compound; space group; system; functional; surface energy [J/m²]
Sc5Cr2Mo3W5N20; Pmn21; (010) surface; ML-DFT-r2SCAN; 2.14